Machine-learning estimates, not calculations

At the ML-predicted HSE06 level, the Al_Hf substitutional defect next to an extra Ni atom between lattice sites in monoclinic HfO2 shows an energy lowering upon pairing, Al_Hf(-1) + Ni_i(+2) → Al_Hf–Ni_i(+1) of 1.48 eV.
At the ML-r2SCAN level, Cr_int^+3 in BN (P63/mmc) (hexagonal) shows an energy barrier for diffusion (excluding formation) of 0.92 eV.
At the surrogate r2SCAN level, Al_int carrying total charge +3 in zinc-blende ZnTe shows a diffusion barrier of 1.04 eV.
According to ML-HSE06, a nearest-neighbor pair of a Li atom at an interstitial site and interstitial C in cubic diamond (C) (remark: shallow levels aren't counted) has a transition level above valence band (+1/0) of 2.15 eV.
At the ML-HSE06 level, Hf on Al's site next to Sc on Al's site in theta-Al2O3 shows a binding energy of the complex formed via Hf_Al(+1) + Sc_Al(0) → Hf_Al–Sc_Al(+1) of 0.08 eV.
At the ML-predicted HSE06 level, the 1NN complex of Mn occupying one Ga site with the Ga monovacancy in β-Ga2O3 (C2/m) (remark: shallow levels aren't counted) shows a transition level above valence band (-3/-4) of 3.99 eV.
At the ML-predicted HSE06 level, a Na_Ge substitution paired with P in place of one Ge atom in alpha-quartz GeO2 (P3121) shows a binding energy, neutral complex from neutral partners of 5.51 eV.
According to ML-estimated HSE06, the Be_Si-P_Si complex in beta-SiC (remark: shallow levels aren't counted) has a position of the 0/-1 level above the VBM of 0.82 eV.
At the ML-r2SCAN level, Cu(i) in the +3 charge state in tetragonal SrTiO3 shows a migration barrier of 1.78 eV.
According to ML-estimated HSE06, a Re_Ga substitution beside B at a Ga site in wurtzite GaN has a binding energy with pair and constituents neutral of 0.26 eV.
According to ML-estimated HSE06, Ge replacing a Mg atom beside F substituting for O in rock-salt MgO has a binding energy (positive if they attract) (F_O(+1) + Ge_Mg(0) → F_O–Ge_Mg(+1)) of 0.5 eV.
At the estimated HSE06 level, substitutional Y on the W sublattice paired with a Na_i interstitial in bulk 2H-WS2 shows a complex binding energy for total charge -1 of 0.96 eV.